crystal  symmetry  system  method  remark  result
TaO2F  P3121  tantalum self-interstitial (Ta_i)  ML-HSE06  further charges may be stable  (+1/0) donor level above the valence band 4.28 eV
NaCoZnH6  P312  -  ML-r2SCAN  -  shear elastic modulus 27.3 GPa
P4/nmm AgLaOS(001)/P42/mnm CoF2(100) stack  -  -  ML-r2SCAN+rVV10  this method failed a lab check  W_sep 0.49 J/m2
CdTcCl6  P-31m  -  ML-r2SCAN  -  formation enthalpy -1.16 eV/atom
silicon magnesium yttrium oxynitride glass (Mg/(Si+Mg+Y) = 0.39, Y/(Si+Mg+Y) = 0.06, N/(N+O) = 0.2)  -  -  ML-r2SCAN+rVV10  a learned potential made the glass  material density 2.99 g cm⁻³
Pd2TiO6  P21/c  -  ML-r2SCAN+U  -  incompressibility 201 GPa
MgGeO3  C2/c  F on O's site  ML-r2SCAN with HSE06 band edges  further charges may be stable  (+1/0) donor level above the valence band 3.77 eV
HgTl2S  R3m  -  ML-r2SCAN+rVV10  -  estimated band gap Eg 0.17 eV
NaNb2Al5Ni3O18  P1  -  ML-r2SCAN0  -  low-frequency dielectric constant 13.3
Sr3PbBr4F4  P4mm  -  ML-r2SCAN+rVV10  -  effective mass of a hole (m*h) 2.18 m_0
amorphous Zr63La29Hf8 oxide  -  -  ML-r2SCAN  a learned potential made the glass  DC dielectric constant 24.1
amorphous B76Si24 at 2.154 g/cm³  -  -  ML-r2SCAN+rVV10  a learned potential made the glass  Young's modulus E 186 GPa
Na3ZrInF10  P-1  -  ML-r2SCAN  -  CBM effective mass 0.86 m_0
HfTiN2  I41/amd  (Hf_Ti + Ti_Hf) defect complex, charge: 0  ML-r2SCAN  -  E_f (close antisite pair) -0.14 eV
Ca8Pt2Ga  C2/m  -  ML-r2SCAN  -  estimated band gap Eg 0.00 eV
Bi0.52Lu0.48O1.5 glass  -  -  ML-r2SCAN with HSE06's shift  a learned potential made the glass; this method failed a lab check  estimated Tauc bandgap Eg 3.32 eV
amorphous Mg50Si26Sr24 oxide  -  -  ML-r2SCAN  a learned potential made the glass  estimated energy gap including band tails 3.93 eV
CoPd4Pt3  C2/m  (201) surface  ML-r2SCAN  -  surface energy σ 1.80 J/m2
Sc3Hf2B4N3  P63mc  -  ML-PBEsol  -  incompressibility 236 GPa
CaAuSb2  P4/nmm  (112) surface  ML-r2SCAN+rVV10  -  work function φ 4.26 eV
SrxPb1−xSnO3 (x = 0.5)/Ba0.5Ca0.5Zr0.25Hf0.75O3, strained to Sr0.5Ca0.5ZrO3 (001)  -  -  an ML model of a dielectric-dependent hybrid + SOC  this method failed a lab check  valence-band offset (first layer minus the second layer) 0.92 eV
YScO3  P63cm  fluorine-for-oxygen substitution (F_O)  ML-r2SCAN with HSE06 band edges  further charges may be stable  (0/-1) acceptor level above the valence band 4.86 eV
Li2Ca4Ga6GeO16  P21  -  ML-r2SCAN  -  direction-averaged coefficient of linear thermal expansion (CLTE) at 300 K 8.9 ×10⁻⁶ K⁻¹
Cs2Cd2In3Cl13  P21/m  -  ML-r2SCAN+rVV10  -  effective mass of a hole (m*h) 6.4 m_0
Ba14Mg6Ga9Sn4  R-3c  -  ML-r2SCAN  -  shear elastic modulus 19.3 GPa
Sc3Ti2Ge3  Cmcm  (111) surface  ML-RPBE  -  Ead of C using RPBE 1.02 eV
KFeO(CO3)  Pnma  -  ML-r2SCAN+U  -  formation enthalpy -1.76 eV/atom
crystalline NbN/amorphous HfSiO4 stack  -  -  ML-r2SCAN  a learned potential made the glass  unrelaxed Wad 1.34 J/m2
Rh5Bi  Cmmm  -  ML-r2SCAN  -  estimated band gap Eg 0.00 eV
MgAl4SiP6  P21  neutral vacancy on the silicon sublattice (V_Si), Si-rich chemical potentials  ML-r2SCAN+rVV10  -  E_f 3.93 eV
Ni5Ga3 on AlSb(110)  -  -  ML-r2SCAN  -  interface energy per unit area 0.77 J/m2
Bi3Mg2As3O14  P1  -  ML-HSE06  -  estimated band gap Eg 4.53 eV